# ML estimates for real and hypothetical materials

Crystal & Space group & System & Method & Remark & Transition level above valence band (0/-1) [eV] \\
\hline
BaSr3F8 & Pm-3m & K on Ba's site & ML-r2SCAN with HSE06 band edges & further charges may be stable & 2.22 \\
orthorhombic barium magnesium fluoride & Cmc2₁ & Fᵢ & ML-HSE06 hybrid DFT & further charges may be stable & 2.20 \\